Values estimated by a neural network for real and hypothetical materials (not calculations).

Calculations on a-Si0.46Sr0.36La0.12Ti0.06Ox with ML-r²SCAN (remark: a learned potential made the glass) yield a formation energy of -3.24 eV per atom.
Calculations on amorphous silicon magnesium scandium oxynitride (Si0.74Mg0.18Sc0.08O1.431N0.233) with ML-r²SCAN (remark: a learned potential made the glass) yield a formation energy of -2.67 eV per atom.
With ML-r2SCAN+D3, we obtain for a-Sb–Te–Se (15 at.% Sb, 54 at.% Te and 31 at.% Se) (remark: a learned potential made the glass) a formation energy of 0.02 eV per atom.
With ML-r2SCAN+D3, we obtain for a-Ge–As–S (21 at.% Ge, 30 at.% As and 49 at.% S) (remark: a learned potential made the glass) a formation energy of -0.13 eV per atom.
With ML-r²SCAN, we obtain for a-GeSrOx (Ge:Sr = 76:24) (remark: a learned potential made the glass) a formation energy of -2.33 eV per atom.
With ML-r²SCAN, we obtain for amorphous Si96Pr4 oxide (remark: a learned potential made the glass) a formation energy of -2.95 eV per atom.
With ML-r2SCAN+D3, we obtain for amorphous Ga33Si17Se35S15 (remark: a learned potential made the glass) a formation energy of -0.45 eV per atom.
With ML-r²SCAN, we obtain for amorphous silicon strontium oxynitride (Si0.93Sr0.07O1.476N0.302) (remark: a learned potential made the glass) a formation energy of -2.56 eV per atom.
Calculations on a-SiMgOx (Si:Mg = 80:20) with ML-r²SCAN (remark: a learned potential made the glass) yield a formation energy of -2.91 eV per atom.
Calculations on a-Si0.52Al0.29Y0.19Ox with ML-r²SCAN (remark: a learned potential made the glass) yield a formation energy of -3.14 eV per atom.
Calculations on amorphous Ge65Si4S31 with ML-r2SCAN+D3 (remark: a learned potential made the glass) yield a formation energy of -0.09 eV per atom.
With ML-r²SCAN, we obtain for amorphous aluminum magnesium titanium oxynitride (Al0.54Mg0.38Ti0.08O0.732N0.412) (remark: a learned potential made the glass) a formation energy of -2.29 eV per atom.
Calculations on amorphous Te70La30 oxynitride with 30% N with ML-r²SCAN (remark: a learned potential made the glass) yield a formation energy of -1.62 eV per atom.
Calculations on a-Ga–Ge–Sb–Se (14 at.% Ga, 25 at.% Ge, 10 at.% Sb and 51 at.% Se) with ML-r2SCAN+D3 (remark: a learned potential made the glass) yield a formation energy of -0.25 eV per atom.
Calculations on a-As–Se (35 at.% As and 65 at.% Se) with ML-r2SCAN+D3 (remark: a learned potential made the glass) yield a formation energy of -0.01 eV per atom.
With ML-r²SCAN, we obtain for amorphous Al59Sb33Y8 oxynitride with 38% N (remark: a learned potential made the glass) a formation energy of -1.99 eV per atom.
With ML-r²SCAN, we obtain for a-SiAlMgOx (Si:Al:Mg = 82:12:6) (remark: a learned potential made the glass) a formation energy of -2.93 eV per atom.
With ML-r2SCAN+D3, we obtain for amorphous Ge29As18Sb24Se29 (remark: a learned potential made the glass) a formation energy of -0.02 eV per atom.
Calculations on amorphous Si61Al39 oxynitride with 24% N with ML-r²SCAN (remark: a learned potential made the glass) yield a formation energy of -2.46 eV per atom.
With ML-r²SCAN, we obtain for a-GaYAlOx (Ga:Y:Al = 68:17:15) (remark: a learned potential made the glass) a formation energy of -2.62 eV per atom.
With ML-r²SCAN, we obtain for amorphous silicon scandium strontium oxynitride (Si0.81Sc0.12Sr0.07O1.707N0.109) (remark: a learned potential made the glass) a formation energy of -2.89 eV per atom.
With ML-r²SCAN, we obtain for a-Al0.44La0.38Si0.14Sc0.04Ox (remark: a learned potential made the glass) a formation energy of -3.38 eV per atom.
With ML-r²SCAN, we obtain for amorphous silicon magnesium titanium oxynitride (Si0.54Mg0.4Ti0.06O1.164N0.291) (remark: a learned potential made the glass) a formation energy of -2.53 eV per atom.
Calculations on amorphous As42Sb6Se45S7 with ML-r2SCAN+D3 (remark: a learned potential made the glass) yield a formation energy of -0.03 eV per atom.